Estimates, from a fitted model

# ML-estimated band gap [electron volts]; ML-estimated thermal conductivity [W/(m K)]; ML-estimated volume per atom [Å³]
Rb1.44Mn2.47Ti5.53O16: 1.90, 2.27, 12.0
Pnma RbEr(WO3)2: 0.87, 3.31, 13.0
Sr2AsSbSe5: 1.31, 0.57, 28
Cs6Ga21S34Cl: 3.62, 1.15, 25
R-3m CeCsTe2: 2.17, 0.94, 42
MnV6In3Bi3O25: 1.95, 1.80, 13.4
rubidium tetrachloropalladate(II) (Rb2PdCl4): 1.94, 1.15, 32
Li3In2Sb5Cl2O12: 3.47, 1.41, 15.9
Cu1.93Ge0.824Se4Si0.206Zn0.98: 1.46, 2.39, 22
Cs2SnAg2S4: 2.79, 0.488, 29
CaNiSi0.4Zr1.6O6: 3.79, 2.53, 11.6
K2.25Na0.75AlP2: 1.84, 1.27, 27
KTa0.2Nb0.8S3: 1.19, 0.89, 24
Ba2V4(SeO6)3: 2.42, 1.49, 14.4
Ca2V2Se3O13: 2.84, 2.00, 13.6
LaMg3Sb2.55As0.45: 0.50, 2.22, 28
Li2NiGe3S6.4Te1.6: 1.64, 1.22, 22
P63/mmc ScRbSe2: 2.40, 1.93, 27
Li0.73Zn0.27Ge1.8Ga0.2N3: 3.53, 13.4, 11.4
Ca1.98Ba0.02PbS4: 1.97, 1.23, 25
SrHBr0.3I0.7: 4.34, 1.29, 25
GaAlO2: 2.80, 11.7, 12.0
CrFeBi2O5.88Se0.12: 1.96, 1.92, 12.7
LiZn2TlO4: 2.18, 6.9, 12.5
Li2CdGe0.01Sn0.99S4: 2.92, 3.38, 23
Rb3Y2Br9: 4.94, 0.63, 36
Ba2.4Sr0.6In2P4O16: 4.06, 1.89, 13.7
Ti6K5AgSe27: 1.17, 0.77, 27
F-43m LiCdAs: 0.62, 4.55, 20
C2/m Tl4Sn5Gd8Se24: 1.17, 0.66, 27
K6Te3HI19: 1.42, 0.428, 41
Cs2NaScH6: 3.85, 1.74, 18.0